A fitted model's guesses for possibly hypothetical materials

ML-r²SCAN+rVV10 shifted to the HSE06 gap predicts that C$_9$H$_{13}$PO$_{10}$ (P4$_1$) has an E$_{onset}$ (direct absorption, α = 1/μm) of 6.1 eV.
ML-r²SCAN+rVV10 shifted to the HSE06 gap predicts that K$_2$Sr$_9$BiAs$_5$H$_2$ (P3m1) has an E$_{onset}$ (direct absorption, α = 1/μm) of 1.8 eV.